Machine-learning estimates, not calculations

| compound | method | remark | result |
|---|---|---|---|
| Pm-3m TiIr3(100) on Cmcm Gd3NbO7(010) | estimated r2SCAN+rVV10 | this method failed a lab check: work of separation | separation work 1.5 J m⁻² |
| cubic Pt(100)/tetragonal MnIr(110) | estimated r2SCAN+rVV10 | - | separation work 5.2 J m⁻² |
| tetragonal TiAl3(101)/hexagonal ZnS(10-10) | estimated r2SCAN+rVV10 | this method failed a lab check: work of separation | separation work 1.6 J m⁻² |
| Al(111)/CoSi(001) interface | estimated r2SCAN+rVV10 | this method has passed no lab check, and failed one on pairs that react | ideal work of separation (W_sep) 2.7 J m⁻² |
| hexagonal WSe2(0001)/rhombohedral CuAlO2(01-12) | estimated r2SCAN+rVV10 | - | separation work 0.4 J m⁻² |
| tetragonal MnIr(110)/orthorhombic NaMgF3(101) | estimated r2SCAN+rVV10 | this method failed a lab check: work of separation | separation work 0.9 J m⁻² |
| trigonal V6C5(0001)/cubic ScS(100) | estimated r2SCAN+rVV10 | - | separation work 2 J m⁻² |
| hexagonal Ru(10-11)/cubic NbIr3(111) | estimated r2SCAN+rVV10 | - | separation work 5.9 J m⁻² |
| Pt(001)/HfN(110) interface | estimated r2SCAN+rVV10 | this method has passed no lab check, and failed one on pairs that react | ideal work of separation (W_sep) 4.6 J m⁻² |
| Fdd2 Y3Ge5(010) on P42/nmc ZrO2(001) | estimated r2SCAN+rVV10 | this method failed a lab check: work of separation | separation work 1.1 J m⁻² |
| tetragonal TaP(001)/tetragonal TiAl(101) | estimated r2SCAN+rVV10 | - | separation work 4.2 J m⁻² |
| Pm-3m CuAu3(100) on Fddd Ag2SO4(111) | estimated r2SCAN+rVV10 | this method failed a lab check: work of separation | separation work 1.3 J m⁻² |
| P4/mmm FePt(100) on Fm-3m TaC(100) | estimated r2SCAN+rVV10 | - | separation work 3.3 J m⁻² |
| Pnma Ru4Si3(001) on Pnnm InS(101) | estimated r2SCAN+rVV10 | this method failed a lab check: work of separation | separation work 1.6 J m⁻² |
| tetragonal Ta2Ni(110)/cubic TbZn(100) | estimated r2SCAN+rVV10 | - | separation work 4 J m⁻² |
| Pd(111) on Mo2N(100) (anti-anatase structure) | estimated r2SCAN+rVV10 | this method has passed no lab check, and failed one on pairs that react | ideal work of separation (W_sep) 3.7 J m⁻² |